BaSiF6 (R-3m), (01-12) surface | ML-r2SCAN+U+rVV10 | surface energy: 0.52 J/m²
NaGaSe2 (R-3m, no. 166) | ML-DFT-r2SCAN | electronic permittivity by r2SCAN: 7.28
SeO3 (Ama2, no. 40), (0 1 0) surface, from the bulk band edges | ML-DFT-HSE06 | ionization potential: 10.56 eV
ZnRu2O6 (Fmmm, no. 69) | ML-HSE06, on the structure from r2SCAN | electronic permittivity: 11.0
a-Ta16.6Bi15.2Mg2O66.2 | ML-r2SCAN+rVV10 (remark: a learned potential made the glass) | density: 8.19 g/cm³
a-Si32.3La4.8O44.6N18.2 | ML-DFT-r2SCAN (remark: a learned potential made the glass) | estimated gap with tail states: 3.41 eV
Li6MgBr8 (Fm-3m) | ML-r2SCAN, quasi-harmonic to first order | mean linear thermal expansion at 300 K by r2SCAN: 37.4 10⁻⁶/K
Ca (Im-3m, no. 229), dilute limit of W doping | ML-DFT-r2SCAN | heat of solution from its element: 2.30 eV
Sc6Al15Sb4As19 (I23, no. 197) | ML-DFT-r2SCAN | estimated band gap: 0.41 eV
In0.625Al0.0625Ga0.3125P/In0.5Al0.125Ga0.375As0.25P0.75 on GaAs(001) | ML-HSE06+SOC (remark: this method failed a lab check) | electron barrier from the first layer into the second: 0.04 eV
crystalline NRh on amorphous Al2O3 with 4.5 O/nm² between them | ML-DFT-r2SCAN (remark: a learned potential made the glass) | unrelaxed work of separation: 2.25 J/m²
MnIn17Ga18As35Te (Pm, no. 6) | ML-r2SCAN+rVV10 | shear modulus: 34.6 GPa
NaTlMg6S8 (Fm-3m) | ML-DFT-r2SCAN | static permittivity: 17.6
SiGe (65.625% Ge)–SiGe (50% Ge) heterointerface on a (001) Sb substrate | ML-HSE06+SOC (remark: this method failed a lab check) | electron barrier from the first layer into the second: -0.07 eV
CaVAs (P3m1, no. 156) | ML-DFT-r2SCAN | plasma frequency: 1.85 eV
amorphous SiO2/HfO2 with a mixed-oxide dipole layer (75% In, 25% Nb) | ML-DFT-r2SCAN (remark: a learned potential made the glass; this method failed a lab check; the HfO2 is largely crystalline) | threshold shift: -0.121 V
CsSeH (P21/m, no. 11), (0 0 1) surface | ML-r2SCAN+rVV10 | ionization potential: 4.43 eV
Ca3Fe2O5 (Immm, no. 71) | ML-r2SCAN+U | shear modulus: 70 GPa
CaCu2Sb2 (C2/m, no. 12) | ML-DFT-r2SCAN | estimated band gap: 0.00 eV
ZrNi2 (Fd-3m), neutral Zr vacancy, Zr-rich | ML-DFT-r2SCAN | defect formation energy: 1.54 eV
La2BiO2(101) (I4/mmm)/Al(110) (Fm-3m) stack | ML-r2SCAN+rVV10 (remark: this method failed a lab check) | work of separation: 1.23 J/m²
YAlN2 (I-42d), N vacancy | ML-DD-RSH-CAM (remark: further charges may be stable) | transition level above valence band (+1/0): 3.41 eV
TiTaGa2Ir2Al2 (P-4m2, no. 115) | ML-DFT-r2SCAN | plasma frequency: 3.24 eV
BaAg3F6 (Cmmm, no. 65), (2 2 1) surface | an ML model of the study of adsorption in HSE06+D4 (starting from r2SCAN's structures) | adsorption energy of CO by HSE06+D4: -0.54 eV